Values estimated by a neural network for known or invented materials (not simulated directly).

- monoclinic Ca2Hf2Ge3O12 in P21/c, No. 14: ML-DFT-r2SCAN bulk modulus K 104 GPa
- cubic Ca3MgSe4 in Pm-3m, No. 221: ML-DFT-r2SCAN electron band mass 0.32 m0
- orthorhombic Li2Ca9Mg2Te2S10 in Cmmm, No. 65: ML-r2SCAN+rVV10 average linear thermal expansivity at T = 300 K 15.6 ppm/°C
- rhombohedral TiNb4Se5 in R-3m, No. 166: ML-DFT-PBEsol bulk modulus K 134 GPa
- (106)-oriented tetragonal SrLaAlTiO6 surface in P4mm, No. 99: an ML model of the study of adsorption in HSE06 (starting from r2SCAN's structures) HSE06-calculated hydrogen adsorption energy ΔE_H 0.16 eV
- orthorhombic Ti3Ga7Cu3Si14Sb11 in Pmmn, No. 59: ML-r2SCAN+rVV10 E_f -0.12 eV/atom
- In0.0625Al0.5Ga0.4375As0.875P0.125/Zn0.6875Cd0.3125S0.625Se0.375 interface on a (001) AlAs substrate: ML-HSE06 with spin–orbit coupling (remark: this method failed a lab check) CBM of Zn0.6875Cd0.3125S0.625Se0.375 relative to In0.0625Al0.5Ga0.4375As0.875P0.125 -0.54 eV
- tetragonal Ca2MgPt4Sn3 in P-4m2, No. 115: ML-DFT-r2SCAN E_f -0.82 eV/atom
- monoclinic AgYP2S6 in C2, No. 5: ML-DFT-r2SCAN electronic contribution to the dielectric constant from r2SCAN 5.68
- stack with a mixed oxide of beryllium (75%) and cesium (25%) between amorphous SiO2 and amorphous HfO2: ML-DFT-r2SCAN (remark: a learned potential made the glass; this method failed a lab check; the HfO2 is largely crystalline) ΔV_T -0.551 V
- (011)-oriented orthorhombic K2PbZn2Se4 surface in Fdd2, No. 43, from the bulk band edges: ML-DFT-HSE06 ionization potential (IP) 4.86 eV
- amorphous La27Ge22Se51: ML-DFT-r2SCAN (remark: a learned potential made the glass) static dielectric constant ε_0 23.0
- SrTe(CuO3)2 in R-3: ML-DFT-r2SCAN ε_s 11.1
- monoclinic Rb3Nb2NCl10 in C2/m, No. 12: ML-DFT-HSE06 predicted bandgap energy 3.30 eV
- Al0.9375Ga0.0625As0.875P0.125/GaSb0.8125As0.1875 interface on a (110) GaAs substrate: ML-HSE06 with spin–orbit coupling (remark: this method failed a lab check) VBM of Al0.9375Ga0.0625As0.875P0.125 relative to GaAs0.1875Sb0.8125 -1.61 eV
- monoclinic ordered CuInSe0.5S1.5 in C2, No. 5: ML-DFT-r2SCAN shear elastic modulus 26.5 GPa
- AlSb0.125As0.875/GaAs interface on a (001) Si0.25Ge0.75 substrate: ML-HSE06 with spin–orbit coupling (remark: this method failed a lab check) VBM of AlAs0.875Sb0.125 relative to GaAs -0.28 eV
- Sc4Nb4F27 in P-1: ML-r2SCANh predicted bandgap energy 1.06 eV
- P63/mmc Os(10-11) on Pnma ThS2(100): ML-r2SCAN+rVV10 with HSE06 band edges (remark: this method failed a lab check) φ_Bn 0.05 eV
- monoclinic Li4RuTcO6 in C2, No. 5: ML-r2SCAN+rVV10, averaged at 300 K average hole effective mass 7.9 m0
- Sm3MnBS7 in P63, (11-20) surface, from the bulk band edges: ML-DFT-r2SCAN (remark: 4f levels left out) ionization potential (IP) 3.96 eV
- C15H11N5O in P-1: ML-r2SCAN+rVV10 hole mass 7.3 m0
- R-3m KDyS2(10-14) on Fm-3m CrN(100): ML-r2SCAN+rVV10 (remark: this method failed a lab check) interfacial work of separation 0.92 J m⁻²
- cubic Fe(100)/orthorhombic NiSi(001) interface: ML-r2SCAN+rVV10 (remark: this method failed a lab check) interfacial work of separation 3.86 J m⁻²